Task: estimate the ML-r²SCAN+rVV10 with HSE06 band edges result for a LaCrO₃(100) (Pnma)/CaSc₂O₄(100) (Pnma) heterostructure.
Answer: barrier height for holes going from LaCrO₃ to CaSc₂O₄ 0.41 eV

Task: estimate the ML-r²SCAN+rVV10 with HSE06 band edges result for the Pd(001)–BeO(11−20) (wurtzite type) interface.
Answer: barrier height ΦBn 5.65 eV

Q: What does ML-HSE06 give for monoclinic MoSnO₄ (molybdenum tin oxide) (space group C2/m, No. 12)?
A: The formation energy is -1.79 eV/atom.

Task: estimate the ML-HSE06 result for a Se interstitial in rhombohedral TeSe₂ (space group R-3m, No. 166) (remark: further charges may be stable).
Answer: (0/+1) charge transition level above the VBM 0.38 eV

Q: What does ML-r2SCAN give for NiTiO (space group P3m1)?
A: The formation energy is -1.69 eV/atom.

Task: estimate the ML-r²SCAN+rVV10 result for the Ca(001)–ZrC(110) (rock salt type) interface (remark: this method failed a lab check).
Answer: work of separation 2.53 J/m²

Task: estimate the ML-r²SCAN+rVV10 result for orthorhombic BaCaMnTe₃ (barium calcium manganese telluride) (space group Cmcm, No. 63).
Answer: predicted band gap 1.56 eV

Task: estimate the ML-r²SCAN+rVV10 with HSE06 band edges result for a SrAs(10-10) (P-62m)/Ba₃SiO₅(112) (I4/mcm) heterostructure.
Answer: barrier height for holes going from SrAs to Ba₃SiO₅ 2.22 eV

Task: estimate the ML-r²SCAN+rVV10 result for orthorhombic K₄Na₂Mn₃S₆ (potassium sodium manganese sulfide) (space group Cmc2₁, No. 36).
Answer: shear elastic modulus 16.2 GPa

Task: estimate the ML-r²SCAN+rVV10 result for rhombohedral Pb₂Cd₂TlLi₃Br₁₂ (space group R3, No. 146).
Answer: effective mass (holes) 1.67 m_e

Task: estimate the ML-HSE06 result for monoclinic IrGeS₃ (space group C2/m, No. 12).
Answer: predicted band gap 1.39 eV

Task: estimate the ML-r2SCAN result for the (11-20) surface of ScTa3B2O12 (space group P63).
Answer: surface energy per unit area 1.07 J/m²

Task: estimate the ML-r2SCAN result for largely disordered NiTa on amorphous Al2O3 (remark: a learned potential made the glass; this method failed a lab check).
Answer: gate electrode EWF 4.00 eV

Task: estimate the ML-HSE06 result for O vacancy in GeTiO4 (space group P-1) (remark: further charges may be stable).
Answer: (0/+1) charge transition level above the VBM 3.56 eV

Task: estimate the ML-r²SCAN with HSE06 band edges result for Si incorporated on the In sublattice in cubic Ga₃InAs₄ (gallium indium arsenide) (space group P-43m, No. 215) (growth conditions giving the lowest defect formation energy) (remark: further charges may be stable).
Answer: E_form (EF at midgap) 0.08 eV

Q: What does ML-r²SCAN+rVV10 give for Re(10-10)/monolayer GeS?
A: The unrelaxed W_sep is 3.63 J/m².

Q: What does ML-r²SCAN+rVV10 give for orthorhombic BaGe₂S₅ (space group Pccn, No. 56) (remark: without LO-TO splitting)?
A: The highest phonon wavenumber at q = 0 (without LO–TO splitting) is 455 1/cm.

Task: estimate the ML-r2SCAN result for a neutral missing Y atom in orthorhombic YCoSi (yttrium cobalt silicide) (space group Pnma, No. 62) (Y-rich growth conditions).
Answer: defect formation energy 3.49 eV

Task: estimate the ML-HSE06 on a learned potential's paths result for Cdᵢ migration in tetragonal Cd₂OSe (space group I-42d, No. 122) (ion charge: 2, path: the easiest).
Answer: migration energy ΔEm 0.31 eV

Task: estimate the ML-r²SCAN+rVV10 result for orthorhombic Na-Sr-Cd-Bi compound Na₂SrCdBi₂ (space group Pmc2₁, No. 26).
Answer: formation energy -0.64 eV/atom

Q: What does ML-HSE06 give for NaCu2ScB2S6 (space group P63/m)?
A: The εs is 8.1.

Q: What does ML-r²SCAN with HSE06's shift give for amorphous HfO₂–MgO (95 mol% HfO₂, 5 mol% MgO) (remark: a learned potential made the glass; this method failed a lab check)?
A: The predicted band gap energy by the Tauc method is 5.48 eV.

Q: What does ML-RPBE give for a (115) slab of tetragonal Fe-Co-Mn compound FeCo₂Mn₂ (space group P-4m2, No. 115)?
A: The Cl adsorption energy (RPBE) is -1.44 eV.

Task: estimate the ML-HSE06 result for Al incorporated on the Hf sublattice in orthorhombic Er₂HfS₅ (erbium hafnium sulfide) (space group Pnma, No. 62) (remark: further charges may be stable; 4f levels left out).
Answer: (-1/0) charge transition level above the VBM 0.28 eV

Q: What does ML-r²SCAN+rVV10 give for amorphous La₂O₃–HfO₂–SiO₂ (53.8 mol% La₂O₃, 35.4 mol% HfO₂, 10.8 mol% SiO₂) (remark: a learned potential made the glass)?
A: The Young's modulus E is 89 GPa.

Task: estimate the ML-r²SCAN+U result for monoclinic Na₃Ni₂TaO₆ (sodium nickel tantalum oxide) (space group C2/m, No. 12).
Answer: shear elastic modulus 74 GPa

Task: estimate the ML-r²SCAN+rVV10 with HSE06 band edges result for a C(111) (Fd-3m)/AgGaS₂(101) (I-42d) heterostructure.
Answer: barrier height for holes going from C to AgGaS₂ -0.52 eV

Q: What does ML-HSE06 give for an Ag antisite on the Zr site in orthorhombic AgInZrSe₃ (silver indium zirconium selenide) (space group Cmcm, No. 63) (remark: further charges may be stable)?
A: The (-1/0) charge transition level above the VBM is 0.00 eV.

Q: What does ML-r2SCAN give for monoclinic Co₂Fe₅ZnAl₆Sc₆ (space group C2/m, No. 12)?
A: The ωp is 1.96 eV.

Q: What does ML-r²SCAN+rVV10 with HSE06 band edges give for IrO₂(110)/monolayer SnS (remark: this method failed a lab check)?
A: The barrier height ΦBn is 1.14 eV.

Task: estimate the ML-r²SCAN with HSE06 band edges result for La incorporated on the Ca sublattice in trigonal CaGeIrO₆ (space group P-31c, No. 163) (growth conditions giving the lowest defect formation energy) (remark: further charges may be stable).
Answer: E_form (EF at midgap) -0.24 eV

Q: What does ML-r²SCAN+rVV10 give for Fm-3m Ag(100) on I-42m Cu2CdSiTe4(001) (remark: this method failed a lab check)?
A: The work of separation is 1.00 J/m².